Estimates for ideal, clean interfaces

We ran ML-predicted r2SCAN+rVV10 on P6/mmm AlB2(0001) on P-3m1 PdTe2(0001) and found that its work of separation W_sep is 1.28 J/m2.